Machine-learning estimates, not calculations

ML-estimated HSE06 run on InP, substitutional Mn on the In site next to an In-site vacancy finished: binding energy of the complex (positive if bound) for Mn_In^+ + V_In^0 → (Mn_In–V_In)^+ = 0.35 eV
estimated HSE06 run on 2H-WS2, substitutional La on the W site next to the O interstitial finished: binding energy of the complex (positive if bound) for La_W^2- + O_i^0 → (La_W–O_i)^2- = 0.53 eV
surrogate HSE06 run on monoclinic ZrO2 [P21/c], substitutional W on the Zr site next to the Co interstitial finished: binding energy of the complex (positive if bound) for Fermi level at the host's own trapped hole's level = -0.88 eV
ML-HSE06 run on alpha-quartz GeO2 [P3121], substitutional C on the O site next to substitutional Na on the Ge site finished: binding energy of the complex (positive if bound) for Fermi energy at mid-gap = 5.02 eV